ML estimates for possibly hypothetical materials (not simulated directly)

With ML-r²SCAN, we obtain for V8C3N (space group R-3m) a wavelength of the dip in reflectivity of 492 nm.

With ML-r²SCAN, we obtain for La2AuGe (space group Amm2) a wavelength of the dip in reflectivity of 596 nm.

With ML-r²SCAN, we obtain for V12Ge3As (space group Pmmm) a wavelength of the dip in reflectivity of 455 nm.

Calculations on Ti4TaPt (space group P-3m1) with ML-r²SCAN yield a wavelength of the dip in reflectivity of 413 nm.

With ML-r²SCAN, we obtain for NbAl2C3 (space group P-3m1) a wavelength of the dip in reflectivity of 492 nm.

Calculations on Ag3As2 (space group R-3m) with ML-r2SCAN+rVV10 yield a wavelength of the dip in reflectivity of 451 nm.

With ML-r²SCAN, we obtain for Ca8Y8InGa7 (space group Pnma) a wavelength of the dip in reflectivity of 486 nm.

Calculations on Ti2PdC (space group R-3m) with ML-r²SCAN yield a wavelength of the dip in reflectivity of 562 nm.

With ML-r²SCAN, we obtain for ScMgIn4 (space group Immm) a wavelength of the dip in reflectivity of 511 nm.

With ML-r²SCAN, we obtain for YRh2Sb (space group Fm-3m) a wavelength of the dip in reflectivity of 506 nm.

Calculations on Sc3Zn2Ga (space group P4/mmm) with ML-r²SCAN yield a wavelength of the dip in reflectivity of 421 nm.

Calculations on Zr6MnSn2 (space group P-62m) with ML-r²SCAN yield a wavelength of the dip in reflectivity of 458 nm.

With ML-r²SCAN, we obtain for MgAuZnGa (space group R3m) a wavelength of the dip in reflectivity of 509 nm.

With ML-r²SCAN, we obtain for Hf2Al3Mg (space group Pmm2) a wavelength of the dip in reflectivity of 487 nm.

Calculations on ScAlGa2FeRh5 (space group Cmmm) with ML-r²SCAN yield a wavelength of the dip in reflectivity of 585 nm.

Calculations on SrLaPd2 (space group P2_1/m) with ML-r²SCAN yield a wavelength of the dip in reflectivity of 461 nm.

Calculations on Ba3PdBi2 (space group P4/mmm) with ML-r²SCAN yield a wavelength of the dip in reflectivity of 473 nm.

With ML-r²SCAN, we obtain for In3V (space group I4/mmm) a wavelength of the dip in reflectivity of 544 nm.

With ML-r²SCAN, we obtain for Ti5ZnB3Ir (space group Pm-3m) a wavelength of the dip in reflectivity of 482 nm.

Calculations on HfSnBi (space group P4/nmm) with ML-r2SCAN+rVV10 yield a wavelength of the dip in reflectivity of 653 nm.

With ML-r2SCAN+rVV10, we obtain for Yb5IrGe2 (space group Pbam) a wavelength of the dip in reflectivity of 588 nm.

With ML-r²SCAN, we obtain for Ni9Ge2Sb (space group P4/mmm) a wavelength of the dip in reflectivity of 460 nm.

With ML-r²SCAN, we obtain for FrNa4Hg3F12 (space group Fm-3m) a wavelength of the dip in reflectivity of 563 nm.

Calculations on Sc2PS2 (space group R-3m) with ML-r2SCAN+rVV10 yield a wavelength of the dip in reflectivity of 564 nm.

With ML-r²SCAN, we obtain for Zr2GaSc5 (space group Pbam) a wavelength of the dip in reflectivity of 457 nm.

Calculations on La2Cu4ZnSe3 (space group P-4m2) with ML-r²SCAN yield a wavelength of the dip in reflectivity of 479 nm.

Calculations on CaPtMg9 (space group P6_3/mmc) with ML-r²SCAN yield a wavelength of the dip in reflectivity of 607 nm.

Calculations on Hf2MgMo (space group P4/mmm) with ML-r²SCAN yield a wavelength of the dip in reflectivity of 514 nm.

Calculations on Sr3Si2Bi2 (space group C2/m) with ML-r2SCAN+rVV10 yield a wavelength of the dip in reflectivity of 566 nm.

With ML-r²SCAN, we obtain for Al7Cu36Sn4Mo (space group Pmn2_1) a wavelength of the dip in reflectivity of 479 nm.

Calculations on Y3Zr5Sb2P10 (space group P-3m1) with ML-r²SCAN yield a wavelength of the dip in reflectivity of 556 nm.

Calculations on Au2Cd2Ge (space group P2_1/m) with ML-r²SCAN yield a wavelength of the dip in reflectivity of 570 nm.